Crystal & Space group & Case & Method & Remark & Result \\
\hline
Cs14Ba3V2Cu6Se8 & No. 2 & - & ML-r²SCAN & without LO-TO splitting & highest Γ-point phonon frequency 274 cm⁻¹ \\
Sc3IrZn2 & Cmmm & (010) surface & ML-r²SCAN & - & vacuum work function 3.74 eV \\
La6Mn7GaCu7 & No. 15 & - & ML-r²SCAN & - & estimated band gap E_g 0.00 eV \\
Ca4Ru3 & No. 191 & - & ML-r²SCAN & - & Drude plasma frequency 3.30 eV \\
BaTa5 & No. 71 & - & ML-r²SCAN & without LO-TO splitting & highest Γ-point phonon frequency 210 cm⁻¹ \\
cubic InSb(111)A with an orthorhombic Sc2S3(001) overlayer & - & - & ML-r2SCAN+rVV10 with HSE06 band edges & - & valence band offset (film relative to the substrate) -1.50 eV \\
SrSiP2 & No. 92 & - & ML-r²SCAN & - & ion-clamped dielectric constant (r²SCAN) 8.1 \\
CaCdTe2 & P-4m2 & - & ML-HSE06 & - & high-frequency dielectric constant ε_∞ 5.26 \\
Ag2CdSnSe4 & Pmn21 & - & ML-r2SCAN+rVV10 & without LO-TO splitting & highest Γ-point phonon frequency 233 cm⁻¹ \\
GaAsSb (Sb content 31.25%)/InAlAs (In content 43.75%), coherently strained to (001)-oriented In0.9375Ga0.0625P & - & - & ML-HSE06+SOC & this method failed a lab check & conduction band offset (second layer relative to the first layer) 0.25 eV \\
Al2SiO5 & Pnna & - & ML-r²SCAN & - & formation energy -3.19 eV per atom \\
AgCa2BiS4 & No. 10 & - & ML-r2SCAN+rVV10 & - & electron effective mass 0.32 m_0 \\
Sb6Te2Se & C2/m & (001) surface & ML-r²SCAN & - & surface energy σ 0.13 J/m2 \\
MgCd3Te4 & No. 121 & interstitial H (H(i)), growth conditions giving the lowest defect formation energy & ML-r2SCAN+rVV10 with HSE06 band edges & further charges may be stable & formation energy ΔE_f with the Fermi level at the center of the bandgap 2.04 eV \\
a-Mg0.53Ge0.47O1.22N0.166 & - & - & ML-r²SCAN & a learned potential made the glass & ΔE_f -2.27 eV per atom \\
a-Ge0.9Nb0.1O2.05/4H-SiC stack & - & - & ML-r2SCAN with hybrid band edges & a learned potential made the glass; this method failed a lab check & conduction band offset (CBO, the insulator relative to the semiconductor) 0.26 eV \\
Cu24Ga7Sb & Pmc21 & - & ML-LDA & - & bulk modulus B_0 164 GPa \\
RbTa2Si2B2W & No. 62 & (101)-oriented surface & ML-RPBE & - & RPBE-calculated hydrogen adsorption energy ΔE_H* -0.68 eV \\
SrPdPtSn & P-6m2 & - & ML-r²SCAN & - & formation energy -0.79 eV per atom \\
ZrGe contact on AlGaN2(10-10) & - & - & ML-r2SCAN with HSE06 band edges & this method failed a lab check & barrier height Φ_Bn 1.60 eV \\
C10H7FN2O2 & P21 & - & ML-r2SCAN+rVV10 & - & electron effective mass 6.9 m_0 \\
NiSi2(110)–1L-HfSe2 interface & - & - & ML-r2SCAN+rVV10 & - & W_ad (unrelaxed) 0.36 J/m2 \\
Cs2TiSn3O9 & No. 176 & O-site vacancy (V(O)), growth conditions giving the lowest defect formation energy & ML-r2SCAN with HSE06 band edges & further charges may be stable & formation energy ΔE_f with the Fermi level at the center of the bandgap 0.19 eV \\
U3Cu2 & No. 55 & (120)-oriented surface & ML-r²SCAN & - & nitrogen adsorption energy calculated with the r²SCAN functional -2.66 eV \\